Estimates for ideal, clean interfaces

Q: What does estimated r²SCAN+rVV10 give for the cubic ErSb (100)/cubic PrB6 (111) interface?
A: The interface separation energy is 1.07 J/m2.

Q: What does estimated r²SCAN+rVV10 give for Pbcm TlF(100) on Pbca HfO2(010)?
A: The interface separation energy is 0.56 J/m2.